Estimates for ideal, clean interfaces

When C2/m TaSb2(20-1) on Fd-3m Ca2Ta2O7(100) is calculated with ML-r2SCAN+rVV10 (remark: this method failed a lab check: work of separation), the separation work is 0.82 J/m2.
When KZnF$_3$(110) on top of BaPdS$_2$(010) is calculated with ML-r2SCAN+rVV10, the separation work is 0.68 J/m2.
When ZrB$_2$(10$\bar{1}$1) on top of c-BN(111)B is calculated with ML-r2SCAN+rVV10 (remark: this method failed a lab check: work of separation), the separation work is 3.1 J/m2.
When Nb$_2$GaC(0001) on top of ZrIr$_3$(111) is calculated with ML-r2SCAN+rVV10, the separation work is 5.4 J/m2.
We ran ML-r2SCAN+rVV10 on tetragonal HfO$_2$(100) on top of BaAgSb(10$\bar{1}$0) and found that its separation work is 0.87 J/m2.
We ran ML-r2SCAN+rVV10 on hexagonal C(0001) on top of Pt(111) and found that its separation work is 0.66 J/m2.
When Fm-3m Au(111) on R-3 MnTiO3(0001) is calculated with ML-r2SCAN+rVV10 (remark: this method failed a lab check: work of separation), the separation work is 0.99 J/m2.
We ran ML-r2SCAN+rVV10 on P4/nmm BaZrN2(001) on Ibam SiSe2(110) and found that its separation work is 0.33 J/m2.
We ran ML-r2SCAN+rVV10 on YMg(110) on top of LiB$_3$O$_5$(100) (remark: this method failed a lab check: work of separation) and found that its separation work is 1.24 J/m2.
When I4/mmm ZrAl3(001) on I4/mmm Th2N2Te(101) is calculated with ML-r2SCAN+rVV10 (remark: this method failed a lab check: work of separation), the separation work is 1.1 J/m2.
We ran ML-r2SCAN+rVV10 on Fm-3m K2O(110) on I41/amd TiO2(101) and found that its separation work is 1.08 J/m2.
When YGe$_3$(010) on top of HfSiS(001) is calculated with ML-r2SCAN+rVV10, the separation work is 1.51 J/m2.
When F-43m InP(100) on P63/mmc MoS2(0001) is calculated with ML-r2SCAN+rVV10, the separation work is 0.29 J/m2.
When NdPdBi(100) on top of LaOCl(001) is calculated with ML-r2SCAN+rVV10, the separation work is 0.44 J/m2.
When GaP(110) on top of CuGaS$_2$(101) is calculated with ML-r2SCAN+rVV10, the separation work is 0.76 J/m2.
We ran ML-r2SCAN+rVV10 on Ni$_3$B(010) on top of LaNi$_2$(111) and found that its separation work is 3.75 J/m2.